- KBeSb (P63/mmc, no. 194): ML-r2SCAN frequency of the highest phonon mode 584 cm⁻¹
- Cu2ZrPd (Fm-3m, no. 225): ML-r2SCAN frequency of the highest phonon mode 227 cm⁻¹